Estimates from a network trained on simulations for materials that may not exist

1. TlCuSc2S4 (P2/m), (001)-oriented surface: ML-r²SCAN+rVV10 surface energy 0.37 J/m²
2. Na2CrMnO4 (C2/m), (001)-oriented surface: ML-r²SCAN+U surface energy 1.11 J/m²